Task: estimate the ML-HSE result for TaNbSi2N6 (space group P21/c).
Answer: estimated SOC-corrected band gap 2.10 eV

Q: What does ML-HSE give for Ba3Mg2SnSe6S4 (space group P4122)?
A: The estimated SOC-corrected band gap is 1.92 eV.

Q: What does ML-r²SCAN give for SrNa3B5O10 (space group P-1)?
A: The estimated SOC-corrected band gap is 5.17 eV.

Task: estimate the ML-r²SCAN result for Ru5WSc4 (space group P4/mmm).
Answer: estimated SOC-corrected band gap 0.00 eV

Q: What does ML-r²SCAN+rVV10 give for Sc2BaTe4 (space group Cmcm)?
A: The estimated SOC-corrected band gap is 0.19 eV.

Q: What does ML-HSE give for Pd2CdK2O6 (space group C2/m)?
A: The estimated SOC-corrected band gap is 2.80 eV.

Q: What does ML-HSE give for Ga2BeGeN4 (space group Imma)?
A: The estimated SOC-corrected band gap is 3.46 eV.

Task: estimate the ML-r²SCAN result for Ir4ScLa2Ge3 (space group Amm2).
Answer: estimated SOC-corrected band gap 0.00 eV

Q: What does ML-r²SCAN give for W2AgYO8 (space group P-1)?
A: The estimated SOC-corrected band gap is 1.91 eV.

Q: What does ML-HSE give for CdKRbH4 (space group Cmcm)?
A: The estimated SOC-corrected band gap is 4.12 eV.

Q: What does ML-r²SCAN give for GaCuPdBa (space group R3m)?
A: The estimated SOC-corrected band gap is 0.00 eV.

Task: estimate the ML-r²SCAN result for CoCuIr2F12 (space group P21).
Answer: estimated SOC-corrected band gap 0.02 eV